Estimated by a model fitted to DFT

4H-SiC, complex of a Be interstitial and C-site Ge (Be_i–Ge_C) | ML-HSE | binding energy (positive if they attract) (Ge_C(0) + Be_i(0) → Ge_C–Be_i(0)): 0.31 eV
Si-I, complex of a Mn interstitial and a Fe interstitial (Mn_i–Fe_i) | ML-predicted HSE | binding energy (positive if they attract) (between neutral defects): 0.57 eV